At the ML-r²SCAN level, the (103) surface of Pd8Zn [I4/mmm] shows a work function of 4.88 eV. According to ML-r²SCAN+U, NaLaMnNiWO7 [P21/m, No. 11] has a shear modulus of 64 GPa. According to ML-r²SCAN+rVV10 with HSE06 band edges, a H-on-Te substitution (H_{Te}) in ordered AgIn0.5Al0.5Te2 [I-4, No. 82] (in the growth that favours it most) (remark: further charges may be stable) has a formation energy with Fermi level in mid gap of 2.12 eV. According to ML-r²SCAN, La3Sb on amorphous ZrO2 with 7 O/nm² between them (remark: a learned potential made the glass; this method failed a lab check) has an effective work function of 3.53 eV. According to ML-r²SCAN with HSE06's shift, amorphous In6Ge16Se78 (remark: a learned potential made the glass; this method failed a lab check) has an estimated Tauc gap of 1.60 eV. At the ML-r²SCAN with HSE06 band edges level, P on N's site in MgCN2 [R-3m] (remark: further charges may be stable) shows a transition level above valence band (0/-1) of 4.23 eV. According to ML-r²SCAN, Zn6IrGa [Amm2, No. 38] has a formation energy of -0.13 eV/atom. According to ML-r²SCAN, largely disordered Sr3Ir on an a-HfSiO4 substrate, with 7 O/nm² at the interface (remark: a learned potential made the glass; this method failed a lab check) has an effective work function of 3.62 eV. According to ML-r²SCAN, amorphous Si0.69Al0.27Ta0.04O1.641N0.162 (remark: a learned potential made the glass) has a formation energy of -2.75 eV/atom. At the ML-r²SCAN level, Ba2MgAl7Ag8 [P42/nmc] shows an estimated band gap of 0.00 eV. At the ML-r²SCAN+rVV10 level, I7H8Ca2 [P-1, No. 2] shows a hole mass of 3.09 m_e. At the ML-HSE06 level, a N-on-O substitution (N_{O}) in Bi14O16(SeO4)5 [C2, No. 5] (remark: further charges may be stable) shows a transition level above valence band (+1/0) of 0.93 eV. At the ML-r²SCAN+rVV10 level, amorphous Al6Sb13Te21Se60 (remark: a learned potential made the glass) shows a Young's modulus of 18.5 GPa. At the ML-r²SCAN level, CaIr6Ge3Si [P-6m2, No. 187] shows an estimated band gap of 0.00 eV. At the ML-r²SCAN level, the (001) facet of LaNi2As2 [P4/nmm, No. 129] shows an adsorption energy of HCOO by r2SCAN of -3.18 eV. At the ML-r²SCAN level, the (111) facet of Gd2CdSe4 [Fd-3m, No. 227] shows a surface energy of 0.59 J/m2. At the ML-r²SCAN level, the (100) surface of Ni14Ag2SnGe7SbSe7 [Pmm2] shows a work function of 4.84 eV. At the ML-r²SCAN+rVV10 level, C21H14O2Se [Pc, No. 7] shows a formation energy of -0.01 eV/atom. According to ML-r²SCAN, Ca3Ir on amorphous SiO2 (remark: a learned potential made the glass; this method failed a lab check) has an effective work function of 2.98 eV. At the ML-r²SCAN level, CaPd3Si2 [P6/mmm] shows an estimated band gap of 0.00 eV. At the ML-r²SCAN with HSE06's shift level, amorphous 27.5Al2O3·25.2Ta2O5·47.3HfO2 (remark: a learned potential made the glass; this method failed a lab check) shows an estimated Tauc gap of 4.95 eV. According to ML-r²SCANh, Li3In5Ti6Nb2O26 [I-4m2, No. 119] has an electronic permittivity of 4.61. At the ML-r²SCAN with HSE06 band edges level, a film of ZrNi3 on Si(110) (remark: this method failed a lab check) shows an electron barrier of 0.44 eV. At the ML model of the study of a defect (r²SCAN, against HSE06's band edges) level, a Pb-on-Bi substitution (Pb_{Bi}) in alpha-dibismuth trimolybdenum dodecaoxide (remark: further charges may be stable) shows a defect's formation energy in mid-gap, under the growth that favours it of 0.64 eV.